Surrogate-model predictions

Task: estimate the ML-estimated r2SCAN+rVV10 result for orthorhombic Pd2B(010) on top of cubic indium phosphide (100) (remark: this method failed a lab check: work of separation).
Answer: W_sep 1.74 J m-2

Q: What does ML-estimated r2SCAN+rVV10 give for P63/mmc MoSe2(0001) on P4/nmm AgLaOS(001)?
A: The W_sep is 0.69 J m-2.

Q: What does ML-estimated r2SCAN+rVV10 give for orthorhombic indium(I) iodide (010) on top of rhombohedral aluminum fluoride (10-14)?
A: The W_sep is 0.25 J m-2.

Q: What does ML-estimated r2SCAN+rVV10 give for orthorhombic Pd7Se4(110) on top of hexagonal ZrNi3(10-10)?
A: The W_sep is 3.27 J m-2.

Q: What does ML-estimated r2SCAN+rVV10 give for cubic magnesium ditelluride (100) on top of tetragonal manganese(II) fluoride (100)?
A: The W_sep is 0.7 J m-2.

Task: estimate the ML-estimated r2SCAN+rVV10 result for orthorhombic Pd2B(101) on top of orthorhombic Ru4Si3(010).
Answer: W_sep 3.65 J m-2

Task: estimate the ML-estimated r2SCAN+rVV10 result for orthorhombic titanium digermanide (010) on top of cubic vanadium dihydride (111).
Answer: W_sep 2.29 J m-2

Task: estimate the ML-estimated r2SCAN+rVV10 result for P63/mmc Nd(0001) on P-4m2 HgCdTe2(100) [zincblende (110)] (remark: this method failed a lab check: work of separation).
Answer: W_sep 1.84 J m-2

Q: What does ML-estimated r2SCAN+rVV10 give for Fm-3m Th(100) on C2/c NdB3O6(10-1) (remark: this method failed a lab check: work of separation)?
A: The W_sep is 1.38 J m-2.

Task: estimate the ML-estimated r2SCAN+rVV10 result for monoclinic CuAl(11-2) on top of cubic neodymium monoselenide (100).
Answer: W_sep 1.61 J m-2

Task: estimate the ML-estimated r2SCAN+rVV10 result for tetragonal tungsten disilicide (001) on top of oP10-CrB4(100).
Answer: W_sep 4.52 J m-2

Task: estimate the ML-estimated r2SCAN+rVV10 result for tetragonal Pd4Se(110) on top of orthorhombic Ti6Ge5(010).
Answer: W_sep 4.09 J m-2

Q: What does ML-estimated r2SCAN+rVV10 give for orthorhombic calcium sulfate (001) on top of orthorhombic calcium hydride (001)?
A: The W_sep is 0.43 J m-2.

Q: What does ML-estimated r2SCAN+rVV10 give for hcp erbium(0001) on top of trigonal lanthanum oxide (0001) (remark: this method failed a lab check: work of separation)?
A: The W_sep is 1.65 J m-2.

Task: estimate the ML-estimated r2SCAN+rVV10 result for tetragonal diplatinum silicide (112) on top of tetragonal cadmium germanium arsenide (100) (remark: this method failed a lab check: work of separation).
Answer: W_sep 1.63 J m-2

Task: estimate the ML-estimated r2SCAN+rVV10 result for tetragonal diplatinum silicide (112) on top of tetragonal tin dioxide (110) (remark: this method failed a lab check: work of separation).
Answer: W_sep 1.54 J m-2